Learned estimates of DFT results for possibly hypothetical materials

ML-r²SCAN+rVV10 with HSE06 band edges run on P63/mmc Zr3Al3C5(0001) on Fm-3m ZrO2(111) (remark: this method failed a lab check) finished: electron barrier = 0.72 eV
ML-r²SCAN+rVV10 with HSE06 band edges run on Cr2AlC(0001) (P63/mmc)/AgAlO2(10-10) (P63/mmc) (remark: this method failed a lab check) finished: electron barrier = 0.98 eV
ML-r²SCAN+rVV10 with HSE06 band edges run on MoC(10-11) (P-6m2)/YOF(0001) (R-3m) (remark: this method failed a lab check) finished: electron barrier = 2.22 eV
ML-r²SCAN+rVV10 with HSE06 band edges run on P-421c Pd4S(100) on P2/c GdTaO4(001) (remark: this method failed a lab check; 4f levels left out) finished: electron barrier = 1.84 eV
ML-r²SCAN+rVV10 with HSE06 band edges run on MoTe2(001) (P21/m)/CsAuCl3(112) (I4/mmm) (remark: this method failed a lab check) finished: electron barrier = 0.04 eV
ML-r²SCAN+rVV10 with HSE06 band edges run on Au(100) (Fm-3m)/CdSe(110) (F-43m) (remark: this method failed a lab check) finished: electron barrier = 0.17 eV
ML-r²SCAN+rVV10 with HSE06 band edges run on IrO2(100) (P42/mnm)/Ga2O3(0001) (R-3c) (remark: this method failed a lab check) finished: electron barrier = 2.38 eV
ML-r²SCAN+rVV10 with HSE06 band edges run on PrCd(100) (Pm-3m)/AlP(110) (F-43m) (remark: this method failed a lab check; 4f levels left out) finished: electron barrier = 0.57 eV
ML-r²SCAN+rVV10 with HSE06 band edges run on PdGa(100) (P213)/PbTiO3(100) (P4mm) (remark: this method failed a lab check) finished: electron barrier = 0.62 eV
ML-r²SCAN+rVV10 with HSE06 band edges run on TiSi2(001) (Cmcm)/CuNbO3(021) (C2/m) (remark: this method failed a lab check) finished: electron barrier = 0.40 eV
ML-r²SCAN+rVV10 with HSE06 band edges run on Pd(100) (Fm-3m)/B6As(10-11) (R-3m) (remark: this method failed a lab check) finished: electron barrier = 1.82 eV
ML-r²SCAN+rVV10 with HSE06 band edges run on Ni2In3(0001) (P-3m1)/GdVO4(110) (I41/amd) (remark: this method failed a lab check; 4f levels left out) finished: electron barrier = 0.40 eV